Estimates, from a fitted model

ML-estimated average volume per atom [Å³]:
H9OsN7S2, 10.3
GdSi12Ru4, 14.8
Li3CF7, 10.8
F4Mo [Pbca, #61], 13.1
PrP12Ru0.04Os3.96, 15.4
Rb2Li6Er4GeSe11, 24
Cs3Nb2VSe11, 31
Ca1.008Mg0.984Fe0.0046In0.0004Mn0.003C2O6, 10.6
K2HgH2Cl4S, 24
Ca3As2H4O10, 11.7
CeSn2Pd2, 22
ErTlCo, 20
YbMgH4Pd [P213, #198], 11.2
CsRbN2O6, 17.6
Ca6K4LuI19, 42
YCoGe2O7, 12.2